# A fitted model's guesses for materials that may not exist (not calculations)

When the monoclinic Zn3Mo2O9(001)/tetragonal ZnP2(001) heterojunction is calculated with ML-r2SCAN+rVV10 with HSE06 band edges, the valence offset (film less substrate) is -2.15 eV.
We ran ML-r2SCAN meta-GGA on the (110) surface of tetragonal Zr4Ge2N (I4/mmm) and found that its work function is 3.06 eV.
We ran an ML model of a dielectric-dependent hybrid + spin-orbit coupling on β-Ga2O3/β-Ga1.75Al0.25O3, (010) orientation, at the in-plane lattice constant of β-Al1.5In0.25Ga0.25O3 (remark: this method failed a lab check) and found that its hole barrier from the first layer into the second is -0.03 eV.
When GaAs/In0.0625Al0.8125Ga0.125As, (001) orientation, at the in-plane lattice constant of InP is calculated with ML-HSE06 + spin-orbit coupling (remark: this method failed a lab check), the electron barrier from the first layer into the second is 0.47 eV.
We ran ML-r2SCAN meta-GGA on the Mo2N/ZnO(0001) interface and found that its interface energy is 0.21 J/m².
When cubic K3AsO3 (P213) (at 300 K) is calculated with ML-r2SCAN+rVV10, the isotopically pure lattice thermal conductivity is 0.75 W/(m K).
When a neutral oxygen monovacancy in orthorhombic iron osmium oxide FeOsO4 (Pnma) (O-rich) is calculated with ML-r2SCAN meta-GGA, the defect formation energy is 3.14 eV.
When the (001) surface of tetragonal Sc9In6Ni2Ge2Au2 (I-4m2) is calculated with ML-r2SCAN meta-GGA, the surface energy is 1.15 J/m².